Neural-network predictions for real and hypothetical materials (not simulated directly).

ML-r2SCAN+rVV10 with HSE06 band edges predicts that trigonal Ni2In3(01-11) on zinc-blende boron nitride (110) (remark: this method failed a lab check) has an electron barrier of 2.46 eV.
ML-r2SCAN+rVV10 with HSE06 band edges gives ζ-Fe2N-type ditungsten carbide (010) on cubic magnesium aluminate (110) (remark: this method failed a lab check) an electron barrier of 3.04 eV.
ML-r2SCAN+rVV10 with HSE06 band edges gives cubic LaCd(110) on chalcopyrite CaGeN2(110) (remark: this method failed a lab check) an electron barrier of 1.92 eV.
ML-r2SCAN+rVV10 with HSE06 band edges predicts that cubic LaPd3(110) on hexagonal InGaO3(11-20) (remark: this method failed a lab check) has an electron barrier of 0.07 eV.
ML-r2SCAN+rVV10 with HSE06 band edges predicts that CsCl-type TiTc(110) on t-HfO2(001) (remark: this method failed a lab check) has an electron barrier of 1.67 eV.
ML-r2SCAN+rVV10 with HSE06 band edges predicts that Fm-3m Ca(111) on P63/mmc BN(0001) (remark: this method failed a lab check) has an electron barrier of 1.08 eV.
ML-r2SCAN+rVV10 with HSE06 band edges predicts that P42/mnm IrO2(100) on P42/mnm SnO2(100) (remark: this method failed a lab check) has an electron barrier of 0.27 eV.
ML-r2SCAN+rVV10 with HSE06 band edges gives tetragonal molybdenum disilicide (001) on monoclinic AsS2(100) (remark: this method failed a lab check) an electron barrier of 1.00 eV.
ML-r2SCAN+rVV10 with HSE06 band edges predicts that B2 thorium monotelluride (111) on orthorhombic barium carbonate (100) (remark: this method failed a lab check) has an electron barrier of 1.37 eV.
ML-r2SCAN+rVV10 with HSE06 band edges predicts that monoclinic molybdenum dioxide (010) on tetragonal Zr3GeO8(101) (remark: this method failed a lab check) has an electron barrier of 2.86 eV.
ML-r2SCAN+rVV10 with HSE06 band edges gives hexagonal niobium nitride (10-10) on hexagonal molybdenum ditelluride (0001) (remark: this method failed a lab check) an electron barrier of 1.05 eV.
ML-r2SCAN+rVV10 with HSE06 band edges predicts that cubic scandium arsenide (100) on B2 thallium chloride (100) (remark: this method failed a lab check) has an electron barrier of 0.72 eV.